Estimates, from a fitted model

Table. ML-estimated static relative permittivity.
HgMn4Br2O6 10.1
Li3.12P0.9As0.1O4 6.0
platinum diiodide 8.2
EuMo2O8Rb 9.5
AgMgN 17.4
LiErP2H2MnO7 8.5
Na2MnF4 6.4
AgTa0.48Nb0.52O3 404
LiAlIr4O8 11.0
Sr2CuSi2O7 7.9
K3AlSi2O7 6.6
selenium monoxide 8.1
Sr5Sb3PO15 15.0
Tb2Rb2Al2O7 11.2
Y4Si3O12 9.3
Ca5Ta2Nb2O15 34.0
Pnma HoTaNbO6 29.0
EuSb2Pt2S8 23.3
H2O7Re2Sr 12.0
Sr0.61Cd0.39F2 8.6
barium bromochloride 8.0
Mg3(BS3)2 8.5
Ge0.25Zr0.25Hf0.25Sn0.2375Hg0.0125O2 18.0
Na2MgZrO4 12.7
Cd4Ta2O9 15.8
Zn2.4Hg0.6N2 18.1
LaTiTaSe6 38.5
Ca1.84Ba0.16YNbLa0.016O6.032 28.8
Li3GaO3 8.2
I-42d AlTlTe2 24.8
Ce0.93O1.8Sm0.07 23.7
Ca2GdNbO6 29.1